Surrogate-model predictions for possibly hypothetical materials (not calculations)

| formula | space group | system | functional | adsorption energy of C by RPBE [eV] |
|---|---|---|---|---|
| FeNi4 | I4/m | (121) surface | ML-RPBE | 2.33 |